Neural-network predictions (not simulated directly):

[ML-r²SCAN] Mn7Nb20N3O19 (Cmmm): shear modulus G = 108 GPa
[ML-r²SCAN] orthorhombic MnTi3 (Cmmm): enthalpy of formation = 0.0 eV/atom
[ML-r²SCAN] monoclinic C5H3AgN6 (P2_1/c): K0 = 22 GPa
[ML-r2SCAN+U] monoclinic LiCa2Mg12Ni4AlO20 (Cm): shear modulus G = 118 GPa
[ML-r2SCAN+rVV10] F-43m TiPtGe(110) on P63mc AlN(11-20) (remark: this method failed a lab check): work of separation W_sep = 2.2 J m-2
[ML-r2SCAN with HSE06's shift] non-crystalline AlSiScHfON (25.4 at.% Al, 7.5 at.% Si, 6.7 at.% Sc, 2.1 at.% Hf, 40.2 at.% O and 18.1 at.% N) (remark: a learned potential made the glass; this method failed a lab check): predicted Tauc optical gap = 4.6 eV
[ML-r2SCAN+U+rVV10] rhombohedral Rb2BaFeCrO8 (R3m): predicted band gap = 2.0 eV
[ML-r2SCAN with HSE06 band edges] CuZn deposited on H-terminated diamond(110) (remark: this method failed a lab check): φBn = 4.9 eV
[ML-r2SCAN+rVV10] triclinic Cs19K15Cd7Bi2As14 (P-1): conduction-band effective mass = 0.3 m_0
[ML-HSE06] orthorhombic Ag2ZnScF7 (Imm2): predicted band gap = 4.0 eV
[ML-HSE06 + SOC] InGaAs (In content 18.75%)/In0.25Al0.5625Ga0.1875As interface, coherently strained to (110)-oriented GaAs (remark: this method failed a lab check): conduction band lineup (In0.25Al0.5625Ga0.1875As measured from In0.1875Ga0.8125As) = 0.4 eV
[ML-r2SCAN+rVV10] amorphous Hf93Zr7 oxynitride with 47% N (remark: a learned potential made the glass): formation energy E_f = -2.7 eV/atom
[ML-r²SCAN] trigonal Al4Ga4CoNiO14 (P-31m): static εr = 10
[an ML model of the study of a defect (r2SCAN, against HSE06's band edges)] monoclinic La2SiO5, hydrogen interstitial (H_i) (remark: further charges may be stable): defect formation energy at mid-gap under the most favorable growth conditions = 1.1 eV
[ML-r²SCAN] monoclinic alite (Ca3SiO5) (Cm), neutral oxygen monovacancy (VO), μ_O at the O-rich limit: defect formation energy = 6.2 eV
[ML-r2SCAN+rVV10 with HSE06 band edges] YF3(111)–Pt(001) interface: φBn = 5.2 eV